Os3Al7 in Im-3m
functional: ML-r²SCAN
formation energy: -0.38 eV/atom

amorphous Si52Ta41Sc4La3 oxynitride with 30% N
functional: ML-HSE
remark: a learned potential made the glass
predicted gap with tail states: 3.50 eV